Machine-learning estimates, not calculations

We ran surrogate r²SCAN+rVV10 on CdSiAs<sub>2</sub>(101) [I-42d] covered by InGaAs<sub>2</sub>(100) [P-4m2] [zincblende (110)] and found that its work of separation is 0.66 J m⁻².
When I41md TaP(101) on I4/mcm CoSn2(100) is calculated with surrogate r²SCAN+rVV10, the work of separation is 1.91 J m⁻².
We ran surrogate r²SCAN+rVV10 on Bi<sub>2</sub>Al<sub>4</sub>O<sub>9</sub>(100) [Pbam] covered by SnO<sub>2</sub>(100) [P4<sub>2</sub>/mnm] and found that its work of separation is 0.48 J m⁻².
When ZnAl<sub>2</sub>Te<sub>4</sub>(100) [I-4] covered by PbSe(100) [Fm-3m] is calculated with surrogate r²SCAN+rVV10, the work of separation is 0.21 J m⁻².
We ran surrogate r²SCAN+rVV10 on DyH<sub>2</sub>(111) [Fm-3m] covered by NbPd<sub>3</sub>(101) [I4/mmm] and found that its work of separation is 2.76 J m⁻².
When MgI<sub>2</sub>(0001) [P-3m1] covered by Hf<sub>2</sub>Si(211) [I4/mcm] is calculated with surrogate r²SCAN+rVV10 (remark: this method failed a lab check: work of separation), the work of separation is 0.35 J m⁻².
When ZrO<sub>2</sub>(110) [Fm-3m] covered by LaZn(100) [Pm-3m] is calculated with surrogate r²SCAN+rVV10 (remark: this method failed a lab check: work of separation), the work of separation is 1.73 J m⁻².
We ran surrogate r²SCAN+rVV10 on Cmc21 Ca3Ti2O7(100) on I41/a BaWO4(001) and found that its work of separation is 1.15 J m⁻².
When Fm-3m Li2Te(111) on I4/mcm TlSe(100) is calculated with surrogate r²SCAN+rVV10, the work of separation is 0.3 J m⁻².
We ran surrogate r²SCAN+rVV10 on Xe(100) [Fm-3m] covered by HgCdO<sub>2</sub>(010) [C2/m] and found that its work of separation is 0.2 J m⁻².
When Nb<sub>2</sub>Se(001) [C2/m] covered by TaNi<sub>2</sub>(001) [I4/mmm] is calculated with surrogate r²SCAN+rVV10, the work of separation is 2.23 J m⁻².
When Ir<sub>4</sub>Si<sub>5</sub>(001) [P2<sub>1</sub>/m] covered by Cu(110) [Fm-3m] is calculated with surrogate r²SCAN+rVV10, the work of separation is 3.42 J m⁻².
We ran surrogate r²SCAN+rVV10 on P3221 SiO2(10-11) on Pm-3m Ca3SnO(110) and found that its work of separation is 2.79 J m⁻².
We ran surrogate r²SCAN+rVV10 on Pm-3m Ni3Si(111) on Fm-3m Au(111) and found that its work of separation is 2.97 J m⁻².
We ran surrogate r²SCAN+rVV10 on PtS(112) [P4<sub>2</sub>/mmc] covered by TaAs(103) [I4<sub>1</sub>md] (remark: this method failed a lab check: work of separation) and found that its work of separation is 1.51 J m⁻².
We ran surrogate r²SCAN+rVV10 on B<sub>6</sub>As(10-11) [R-3m] covered by Au(110) [Fm-3m] (remark: this method failed a lab check: work of separation) and found that its work of separation is 2.44 J m⁻².
We ran surrogate r²SCAN+rVV10 on ZnS(10-10) [P6<sub>3</sub>mc] [4H polytype] covered by Bi<sub>2</sub>O<sub>2</sub>Se(101) [I4/mmm] and found that its work of separation is 0.63 J m⁻².
We ran surrogate r²SCAN+rVV10 on MoO<sub>2</sub>(10-1) [P2<sub>1</sub>/c] covered by PdTe(0001) [P6<sub>3</sub>/mmc] and found that its work of separation is 0.83 J m⁻².
When W(110) on SiO2(001) (α-cristobalite structure) is calculated with surrogate r²SCAN+rVV10 (remark: this method failed a lab check: a work of adhesion's change between two substrates), the work of separation is 2.24 J m⁻².
We ran surrogate r²SCAN+rVV10 on MoO<sub>2</sub>(001) [P4<sub>2</sub>/mnm] covered by HgIn(01-12) [R-3m] and found that its work of separation is 1.2 J m⁻².
When P-6m2 ZrTe(10-10) on Fm-3m BaSe(100) is calculated with surrogate r²SCAN+rVV10 (remark: this method failed a lab check: work of separation), the work of separation is 0.33 J m⁻².
We ran surrogate r²SCAN+rVV10 on Lu<sub>2</sub>O<sub>3</sub>(110) [Ia-3] covered by NdAlO<sub>3</sub>(10-14) [R-3c] and found that its work of separation is 1.81 J m⁻².
We ran surrogate r²SCAN+rVV10 on Fm-3m Al(111) on P6/mmm YSi2(10-11) and found that its work of separation is 1.48 J m⁻².
When Ba<sub>2</sub>NF(10-14) [R-3m] covered by BaCu<sub>2</sub>O<sub>2</sub>(001) [I4<sub>1</sub>/amd] is calculated with surrogate r²SCAN+rVV10, the work of separation is 1.47 J m⁻².